Surrogate-model predictions

According to ML-r2SCAN+rVV10, P4/mmm TiAl(110) on Pnma LaAsTe(001) (remark: this method failed a lab check: work of separation) has a work of separation of 1.5 J/m². According to ML-r2SCAN+rVV10, a Mg(10-10) [P6_3/mmc]/TiGa3(112) [I4/mmm] junction has a work of separation of 1.73 J/m².